Estimates, from a fitted model

# ML-estimated band gap [eV]; ML-estimated high-frequency permittivity; ML-estimated Youngs modulus [GPa]; ML-estimated melting point [kelvin]
Sc0.6La2.4BWO9 = 3.80 4.02 119 1798
Rb₀.₇Na₀.₃Cu₂O₂ = 1.63 4.78 51 1169
Ge₀.₂₁Pb₀.₇₉Se = 0.31 20.3 57 1133
AgGdMgSe₃ = 2.05 7.1 62 1422
La₁.₈₅Nd₀.₁₅Ir₂O₇ = 0.09 8.7 169 1833
Te₀.₄₅Sn₀.₁Se₀.₃₅Pb₀.₉S₀.₂ = 0.26 25.0 62 1132
NaNdSe₂ = 2.84 5.5 60 1649
Mg0.89Ca0.11S = 4.82 4.94 116 1840
CsCu2Br5 = 1.84 4.04 16.5 634
Dy₂O₇Pt₂ = 2.02 6.0 233 2047
Eu₀.₉₂Ba₀.₀₈O = 1.19 7.2 129 2241
Cs0.97K0.03Ag5Te3 = 0.65 9.4 29.2 1038
NiS0.7O0.3 = 0.82 10.1 135 1458
Ni₀.₀₆Zn₀.₉₄O = 3.30 3.78 119 2004
ClSi₂ = 1.48 6.6 47.0 916
Al0.1In0.9N = 1.30 6.4 156 1675